Surrogate-model predictions

At the surrogate r2SCAN+rVV10 level, Fd-3m LaPt2(110) on Fm-3m TaN(100) shows a work of separation of 2.2 J/m².
At the surrogate r2SCAN+rVV10 level, P63/mmc TiSe(10-10) on Fd-3m LuIr2(100) shows a work of separation of 2.8 J/m².